fcc Cu (100) deposited on orthorhombic YGe3 (010) by ML-r²SCAN+rVV10 (remark: this method failed a lab check) -> work of separation 3.0 J/m²
Al2InF9 (space group No. 109), temperature: 300 by ML-r²SCAN -> mean lattice thermal conductivity with one isotope of each element at 300 K by the Boltzmann equation in r2SCAN 4 W/(m K)
Ti2Al3Zn9P6 (space group No. 129) by ML-revTPSS -> formation energy -0.3 eV/atom
CuCoTe4 (space group P21/c), (011) surface by ML-r²SCAN+rVV10 -> work function 4.9 eV
Pb (111)–InTaO4 (−111) interface by ML-r²SCAN+rVV10 with HSE06 band edges -> electron barrier 1.9 eV
Li2MgNi3O8 (space group No. 212) by ML-r²SCAN -> formation energy -1.6 eV/atom
V2N (space group P-31m) by ML-r²SCAN (remark: without LO-TO splitting) -> highest zone-center phonon 661 cm-1
monolayer HfSe2 on TaN(100) by ML-r²SCAN+rVV10 -> unrelaxed work of separation 1.5 J/m²
Ca2Pd7Al3 (space group P2/m) by ML-r²SCAN -> resistivity at 300 K 13 μΩ cm
NaAl2F7 (001) (space group No. 2) by ML-r²SCAN -> ionization potential 9.4 eV
amorphous 65ZnO–25In2O3–10WO3 (mol%) by ML-r²SCAN+rVV10 (remark: a learned potential made the glass) -> density 6.4 g/cm³
amorphous Si18Te74S8 by ML-r²SCAN+rVV10 (remark: a learned potential made the glass) -> Young's modulus 17 GPa
interface of LaYO3 with Sr0.5Ba0.5HfO3 grown on BaSnO3(001) by an ML model of a dielectric-dependent hybrid with spin–orbit coupling (remark: this method failed a lab check) -> hole barrier from the first layer into the second 0.4 eV
fcc Au (110) contact on skutterudite IrAs3 (110) by ML-r²SCAN+rVV10 with HSE06 band edges (remark: this method failed a lab check) -> electron barrier 1.0 eV
R-3 CaPdF6(01-12) on Cmcm Ta3N5(110) by ML-r²SCAN+rVV10 (remark: this method failed a lab check) -> work of separation 1.2 J/m²
CdGaPbNO2 (space group No. 11) by ML-r²SCAN -> mean lattice thermal conductivity with one isotope of each element at 300 K by the Boltzmann equation in r2SCAN 4 W/(m K)
Cs4Pa4Mo3WO24 (01-1) (space group No. 1), from the bulk band edges by ML-r²SCAN -> ionization potential 6.4 eV
Cs6ScSb3 (space group No. 11) by ML-r²SCAN+rVV10 -> electron effective mass 0.9 m_e
SrZn(OH)4·H2O (space group No. 2) by ML-HSE06 -> electronic permittivity 2.4
ScAlSe3 (space group No. 40) by ML-r²SCAN+rVV10 -> formation energy -1.5 eV/atom
Sr2HfZrO6 (space group No. 14), H interstitial defect (H(i)) by an ML model of the study of a defect (r²SCAN, against HSE06's band edges) (remark: further charges may be stable) -> defect's formation energy in mid-gap, under the growth that favours it 1.0 eV
a-Ge54Te46 by an ML model of a learned potential -> density 5.3 g/cm³
Pt2CuAl (space group No. 53) by ML-r²SCAN -> bulk modulus 213 GPa
interface of PbTiO3 with LaAlO3 grown on KTaO3(001) by an ML model of a dielectric-dependent hybrid with spin–orbit coupling (remark: this method failed a lab check) -> electron barrier from the first layer into the second 1.8 eV
Zn4TeSe3 (space group P-43m), Al on Zn's site by ML-r²SCAN+rVV10 with HSE06 band edges (remark: further charges may be stable) -> transition level above valence band (+1/0) 2.1 eV
Hf3TiTe2 (space group No. 99) by ML-optB86b-vdW -> formation energy -0.5 eV/atom
BaMg3Se4 (space group No. 221) by ML-r²SCAN+rVV10 -> shear modulus 30 GPa
HfS2 monolayer/As (01-12) interface by ML-r²SCAN+rVV10 -> unrelaxed work of separation 0.3 J/m²
bilayer BiS2 by ML-r²SCAN+rVV10 (remark: this method failed a lab check) -> work of separation 0.37 J/m²
Tc3Y/ZrO2 interface by ML-r²SCAN (remark: a learned potential made the glass; this method failed a lab check) -> effective work function 3.7 eV
Ra2Na4V4FeCoO16 (space group No. 157), at 300 K by ML-r²SCAN+U -> isotopically pure lattice thermal conductivity 1.4 W/(m K)
interface of AlP with Zn0.4375Cd0.1875Mg0.375Se0.5625Te0.4375 grown on InAs(001) by ML-HSE06 with spin–orbit coupling (remark: this method failed a lab check) -> electron barrier from the first layer into the second 0.5 eV